# ML estimates for real and hypothetical materials

ML-r2SCAN predicts that Co1 Fe2 S1 Se2 (space group P21, no. 4) has a density of 4.89 g/cm³.